Surrogate-model predictions

Fm-3m Co(111) on R-3m B13C2(0001) by ML-predicted r2SCAN+rVV10 => ideal work of separation (W_sep) 4.11 J m⁻²
ZrB₂(112̄0) on top of Rh₂P(100) by ML-predicted r2SCAN+rVV10 => ideal work of separation (W_sep) 5.52 J m⁻²
bcc W(110) on top of PbTi₃O₇(100) by ML-predicted r2SCAN+rVV10 (remark: this method failed a lab check: work of separation) => ideal work of separation (W_sep) 1.02 J m⁻²
Ta₃B₂(100) on top of PtGe₂(110) by ML-predicted r2SCAN+rVV10 => ideal work of separation (W_sep) 3.42 J m⁻²
Co₂FeAl(111) on top of Cu(100) by ML-predicted r2SCAN+rVV10 => ideal work of separation (W_sep) 3.49 J m⁻²
ZrRu(110) on top of Mg(101̄0) by ML-predicted r2SCAN+rVV10 => ideal work of separation (W_sep) 2.56 J m⁻²
Pt₃Te₄(0001) on top of Bi(0001) by ML-predicted r2SCAN+rVV10 => ideal work of separation (W_sep) 0.45 J m⁻²
ZrAl₃(001) on top of Ru₄Si₃(001) by ML-predicted r2SCAN+rVV10 => ideal work of separation (W_sep) 3.68 J m⁻²
ZrAl₃(001) on top of SrSnO₃(001) by ML-predicted r2SCAN+rVV10 (remark: this method failed a lab check: work of separation) => ideal work of separation (W_sep) 2.82 J m⁻²
IrO₂(100) on top of NbAu₂(101̄1) by ML-predicted r2SCAN+rVV10 => ideal work of separation (W_sep) 3.41 J m⁻²
P4/nmm CuMnAs(001) on Pm-3m YMg(100) by ML-predicted r2SCAN+rVV10 => ideal work of separation (W_sep) 2.94 J m⁻²
ErMg(110) on top of Sc₃InN(100) by ML-predicted r2SCAN+rVV10 => ideal work of separation (W_sep) 2.16 J m⁻²
P21/m TaS3(10-2) on I4/mcm Hf2Si(101) by ML-predicted r2SCAN+rVV10 => ideal work of separation (W_sep) 2.26 J m⁻²
ScGe(001) on top of CuAl(112̄) by ML-predicted r2SCAN+rVV10 => ideal work of separation (W_sep) 2.29 J m⁻²
Cu₂GeTe₃(121) on top of Li₂CN₂(101) by ML-predicted r2SCAN+rVV10 (remark: this method failed a lab check: work of separation) => ideal work of separation (W_sep) 0.45 J m⁻²
Cr₅B₃(001) on top of InPO₄(011) by ML-predicted r2SCAN+rVV10 (remark: this method failed a lab check: work of separation) => ideal work of separation (W_sep) 2.72 J m⁻²
Fm-3m Co(111) on F-43m AlP(110) by ML-predicted r2SCAN+rVV10 (remark: this method failed a lab check: work of separation) => ideal work of separation (W_sep) 2.28 J m⁻²
HfH₂(101) on top of CdBr₂(0001) [4H polytype] by ML-predicted r2SCAN+rVV10 (remark: this method failed a lab check: work of separation) => ideal work of separation (W_sep) 0.27 J m⁻²
K(111) on top of CaMg₂As₂(0001) by ML-predicted r2SCAN+rVV10 (remark: this method failed a lab check: work of separation) => ideal work of separation (W_sep) 0.36 J m⁻²
LaCd(110) on top of SrNbO₃(010) by ML-predicted r2SCAN+rVV10 => ideal work of separation (W_sep) 1.66 J m⁻²
Cr₃C₂(101) on top of tetragonal GeO₂(100) by ML-predicted r2SCAN+rVV10 (remark: this method failed a lab check: work of separation) => ideal work of separation (W_sep) 2.68 J m⁻²
LaPt₂(110) on top of Mo₂GaC(101̄2) by ML-predicted r2SCAN+rVV10 => ideal work of separation (W_sep) 2.67 J m⁻²
TeO₃(112̄0) on top of tetragonal GeO₂(100) by ML-predicted r2SCAN+rVV10 => ideal work of separation (W_sep) 2.29 J m⁻²
TiW(100) [bcc (100)] on top of TiGe₂(010) by ML-predicted r2SCAN+rVV10 => ideal work of separation (W_sep) 3.35 J m⁻²
Fm-3m Yb(111) on Pmn21 Ag3PS4(010) by ML-predicted r2SCAN+rVV10 (remark: this method failed a lab check: work of separation) => ideal work of separation (W_sep) 2.24 J m⁻²
Ti₃AlC₂(0001) on top of NdTe(100) by ML-predicted r2SCAN+rVV10 => ideal work of separation (W_sep) 2.1 J m⁻²
YPtSb(110) on top of BiOBr(001) by ML-predicted r2SCAN+rVV10 => ideal work of separation (W_sep) 0.54 J m⁻²
As(0001) on top of Sb₂Te₂Se(0001) by ML-predicted r2SCAN+rVV10 (remark: this method failed a lab check: work of separation) => ideal work of separation (W_sep) 0.26 J m⁻²
Fddd Ag2SeO4(001) on Fd-3m CoCr2O4(111) by ML-predicted r2SCAN+rVV10 => ideal work of separation (W_sep) 1.12 J m⁻²
FeCo(110) on top of CsCl(110) by ML-predicted r2SCAN+rVV10 (remark: this method failed a lab check: work of separation) => ideal work of separation (W_sep) 0.5 J m⁻²
AgAlTe₂(110) on top of MgI₂(0001) by ML-predicted r2SCAN+rVV10 => ideal work of separation (W_sep) 0.16 J m⁻²
Hf(0001) on top of La₂Pd₂O₅(100) by ML-predicted r2SCAN+rVV10 (remark: this method failed a lab check: work of separation) => ideal work of separation (W_sep) 4.7 J m⁻²